HfO2 in Pnma, Nb on Hf's site
functional: an ML model of the study of a defect (r2SCAN, against HSE06's band edges)
remark: further charges may be stable
defect formation energy for a midgap Fermi level, minimized over the allowed atomic chemical potentials: 0.59 eV